Approximate values from a learned model for possibly hypothetical materials (not first-principles results):

compound; symmetry; theory; electron effective mass m* [m_0]
Si22H26Br2CuN2O4; P-1, #2; ML-r2SCAN+rVV10; 5
ordered Cs1.5K0.5ZnH4; P-3m1, #164; ML-r2SCAN; 0.6
NaCaB5O9; P21/c, #14; ML-r2SCAN; 0.6
RbAgSn2Br6; P-3m1, #164; ML-r2SCAN+rVV10; 0.5
C6H6CdINO3; P-1, #2; ML-r2SCAN+rVV10; 8
Ti4Cd6B2O15; P2/m, #10; ML-r2SCAN+U; 0.6
PtBe5; F-43m, #216; ML-r2SCAN; 0.5
Cs2Sn2O3; Pnma, #62; ML-r2SCAN; 1.6
γ-lead tetragermanate; -; ML-r2SCAN+rVV10; 1.4
BaCdOTe; P63mc, #186; ML-r2SCAN+rVV10; 0.21
Mg2(CH2O2N)(BO3); C2, #5; ML-r2SCAN+rVV10; 3
C20H20N10CuO2S4; P-1, #2; ML-r2SCAN+rVV10; 23